Machine-learning estimates for possibly hypothetical materials (not calculations).

[ML-r2SCAN+rVV10] cubic AlAs(110) on hexagonal Hf(10-10) (remark: this method failed a lab check): interface separation energy = 2.56 J/m2
[ML-r2SCAN+rVV10] P4/nmm AgLaOS(001) on Pnma MoO3(100) (remark: this method failed a lab check): interface separation energy = 0.67 J/m2
[ML-r2SCAN+rVV10] tetragonal SnO2(100) on cubic SnTe(110) (remark: this method failed a lab check): interface separation energy = 0.71 J/m2
[ML-r2SCAN+rVV10] hexagonal LaGa2(10-11) on cubic BaO(100), coincidence cell 2 (remark: this method failed a lab check): interface separation energy = 0.81 J/m2
[ML-r2SCAN+rVV10] hexagonal MoP(10-10) on orthorhombic GeAsSe(001) (remark: this method failed a lab check): interface separation energy = 0.36 J/m2
[ML-r2SCAN+rVV10] orthorhombic MoO3(100) on cubic ZnSe(100) (remark: this method failed a lab check): interface separation energy = 0.35 J/m2
[ML-r2SCAN+rVV10] Fd-3m C(111) on I4/mcm SrS2(001) (remark: this method failed a lab check): interface separation energy = 2.70 J/m2
[ML-r2SCAN+rVV10] cubic Pd(100) on cubic Ag3PO4(100), coincidence cell 4 (remark: this method failed a lab check): interface separation energy = 1.85 J/m2
[ML-r2SCAN+rVV10] cubic CdS(110) on tetragonal Ba2CaWO6(110) (remark: this method failed a lab check): interface separation energy = 0.86 J/m2
[ML-r2SCAN+rVV10] orthorhombic Rb2S3(100) on cubic GaAs(110) (remark: this method failed a lab check): interface separation energy = 0.54 J/m2
[ML-r2SCAN+rVV10] cubic AlSb(110) on TiSi2(010) [Fddd], coincidence cell 3 (remark: this method failed a lab check): interface separation energy = 1.47 J/m2
[ML-r2SCAN+rVV10] Cmcm CaAg(010) on Fd-3m LaMg2(110) (remark: this method failed a lab check): interface separation energy = 1.37 J/m2
[ML-r2SCAN+rVV10] hexagonal BaTiSi3O9(0001) on tetragonal Ca4As2O(101) (remark: this method failed a lab check): interface separation energy = 2.15 J/m2
[ML-r2SCAN+rVV10] cubic YIr2(110) on cubic KTaO3(110) (remark: this method failed a lab check): interface separation energy = 1.97 J/m2
[ML-r2SCAN+rVV10] trigonal BaMg2Sb2(10-11) on cubic BaTe(100) (remark: this method failed a lab check): interface separation energy = 0.61 J/m2
[ML-r2SCAN+rVV10] tetragonal NbP(001) on tetragonal BPO4(100), coincidence cell 2 (remark: this method failed a lab check): interface separation energy = 1.52 J/m2
[ML-r2SCAN+rVV10] orthorhombic HfTe5(010) on tetragonal ZnF2(100) (remark: this method failed a lab check): interface separation energy = 0.21 J/m2
[ML-r2SCAN+rVV10] cubic AlAs(110) on tetragonal Ga2AsP(100) [zincblende (110)] (remark: this method failed a lab check): interface separation energy = 2.02 J/m2
[ML-r2SCAN+rVV10] R-3m Bi(01-12) on I4/m Ba2CaWO6(001) (remark: this method failed a lab check): interface separation energy = 0.56 J/m2
[ML-r2SCAN+rVV10] hexagonal MnSb(10-10) on tetragonal BiOCl(001) (remark: this method failed a lab check): interface separation energy = 0.20 J/m2
[ML-r2SCAN+rVV10] tetragonal Pd4S(110) on tetragonal TaBO4(110) (remark: this method failed a lab check): interface separation energy = 1.17 J/m2
[ML-r2SCAN+rVV10] orthorhombic Sr2Ta2O7(010) on hexagonal MoSe2(0001) (remark: this method failed a lab check): interface separation energy = 0.39 J/m2
[ML-r2SCAN+rVV10] orthorhombic Tl2BeF4(100) on hexagonal WSe2(0001) (remark: this method failed a lab check): interface separation energy = 0.25 J/m2
[ML-r2SCAN+rVV10] cubic Ca(110) on SiO2(001) [I-42d], coincidence cell 4 (remark: this method failed a lab check): interface separation energy = 3.07 J/m2
[ML-r2SCAN+rVV10] cubic Y2C3(110) on hexagonal GaN(10-10), coincidence cell 2 (remark: this method failed a lab check): interface separation energy = 2.25 J/m2
[ML-r2SCAN+rVV10] Pm-3m TiTc(110) on Pm-3m LaPd3(100) (remark: this method failed a lab check): interface separation energy = 4.20 J/m2
[ML-r2SCAN+rVV10] tetragonal BaTe3(100) on monoclinic La2SiO5(100) (remark: this method failed a lab check): interface separation energy = 0.43 J/m2
[ML-r2SCAN+rVV10] orthorhombic IrSi(101) on TiO2(112) [I41/amd] (remark: this method failed a lab check): interface separation energy = 1.15 J/m2
[ML-r2SCAN+rVV10] cubic LaMg(110) on orthorhombic BiInO3(100) (remark: this method failed a lab check): interface separation energy = 3.41 J/m2
[ML-r2SCAN+rVV10] hexagonal Nb3Se4(11-20) on trigonal ThCu2P2(0001) (remark: this method failed a lab check): interface separation energy = 0.72 J/m2
[ML-r2SCAN+rVV10] tetragonal AlInP2(100) [zincblende (110)] on orthorhombic Sr3SiO(100) (remark: this method failed a lab check): interface separation energy = 1.43 J/m2
[ML-r2SCAN+rVV10] Fm-3m Cs2ZrCl6(111) on F-43m InSb(110) (remark: this method failed a lab check): interface separation energy = 0.17 J/m2